Estimated by a model fitted to DFT

According to ML-predicted DFT-HSE06, a Nb_Hf-Be_i pair in monoclinic hafnium(IV) oxide (remark: shallow levels aren't counted) has a charge-state transition level (2+/+) referenced to the VBM of 3.62 eV.
At the ML-estimated DFT-HSE06 level, a Cl_C-Ga_C pair in 3C-carborundum in F-43m, no. 216 (remark: shallow levels aren't counted) shows a charge-state transition level (+/0) under the CBM of 0.18 eV.
At the ML-DFT-HSE06 level, vacancy-mediated Mn diffusion on the Ga sublattice in gallium mononitride (GaN) (q = -3) shows a migration barrier of 2.16 eV.
At the surrogate DFT-HSE06 level, a Cl_N-Mn_Al pair in aluminium nitride (AlN) shows an association energy (Cl_N^{2+} + Mn_Al^{-} ⇌ (Cl_N-Mn_Al)^{+}, positive if bound) of 1.72 eV.
According to ML-DFT-HSE06, interstitial K next to interstitial vanadium (V, which isn't a vacancy) in diamond cubic Si in Fd-3m has an association energy (K_i^{+} + vanadium_i^{+} ⇌ (K_i-vanadium_i)^{2+}, positive if bound) of -0.01 eV.
According to surrogate DFT-HSE06, As on Al's site next to Mo on Al's site in α-Al2O3 in R-3c has an association energy (neutral pair from neutral constituents, positive if bound) of 0.44 eV.
According to estimated DFT-HSE06, a Be_Hf-Be_Hf pair in ordered Hf0.5Zr0.5O2 in Pc, no. 7 (ordered mixed crystal) has an association energy (Be_Hf^{-} + Be_Hf^{-} ⇌ (Be_Hf-Be_Hf)^{2-}, positive if bound) of 1.14 eV.
At the ML-estimated DFT-HSE06 level, a Mo_Ga-Sr_Ga pair in beta-gallium sesquioxide in C2/m, no. 12 shows an association energy (neutral pair from neutral constituents, positive if bound) of 2.76 eV.